Estimates, from a fitted model

Each compound, then its ML-estimated band gap [eV]
Li0.25K0.75ZnP | 1.89
hexagonal Cr(IO3)3 (P63) | 2.31
SrKSb | 1.24
Fe0.9Hg0.1F2 | 4.64
P1.89In0.11Se3 | 2.05
SrCo2O4 | 1.36
Ca2NiMoO6 | 1.96
Si0.99Sn0.01 | 1.06